Estimates, from a fitted model

Columns: ML-estimated photoemission threshold [eV]; ML-estimated Debye temperature [K]; ML-estimated bulk modulus K [GPa]
Zn₅BaP₄: 4.7 323 61
MgSrSF: 4.9 368 62
AgB₆SNO₁₀: 7.5 400 52
Ga₂O₅: 7.9 497 110
CsK2As: 1.8 157 17
SnCI₃N₂O₅: 7.2 146 13
SiH₆CNCl₃: 7.7 222 9
BeGe₃S₄: 5.9 302 35